crystal, space group, case, method, mean in-plane tensile surface stress [N/m]
(103)-oriented DyAu2Ge2 surface, "I4/mmm, No. 139", -, ML-r²SCAN, 1.9
(001)-oriented MgSn3O7 surface, "C2/c, No. 15", -, ML-r²SCAN, 0.0
(110)-oriented Mg7Zn8NiS2O14 surface, "I-42d, No. 122", -, ML-r²SCAN, 0.0
(021)-oriented Ti5B6 surface, "Cmmm, No. 65", -, ML-r²SCAN, 2.2
(21-30)-oriented BSi2 surface, "P6_3/mmc, No. 194", -, ML-r²SCAN, 0.3
(114)-oriented Sc3Rh4Si4 surface, "Immm, No. 71", -, ML-r²SCAN, 1.5
(111)-oriented MgNi3N surface, "Pm-3m, No. 221", -, ML-r²SCAN, 1.7
(010)-oriented Ba2MnFe2Mo2O9 surface, "C2/c, No. 15", -, ML-r²SCAN, 0.5
(010)-oriented CoPt4Cu5 surface, "P-1, No. 2", -, ML-r²SCAN, 2.4
(01-1)-oriented Co(Hf4H6Ni8)(Ni3)2 surface, "P-1, No. 2", -, ML-r2SCAN+rVV10, 2.3
(110)-oriented Mn2VGa surface, "Fm-3m, No. 225", -, ML-r²SCAN, 0.9
Na4Be3HgAs4, Pna21, (110) surface, ML-r²SCAN, 0.1
(10-10)-oriented Fe11CuSn2 surface, "P6_3/mmc, No. 194", -, ML-r²SCAN, 1.8
Mn2C, Pnnm, (101) surface, ML-r²SCAN, 0.8
(10-14)-oriented Pr2MgGeO6 surface, "R-3, No. 148", -, ML-r²SCAN, 1.4
(111)-oriented LuMg4Ga2 surface, "Cmmm, No. 65", -, ML-r²SCAN, 0.9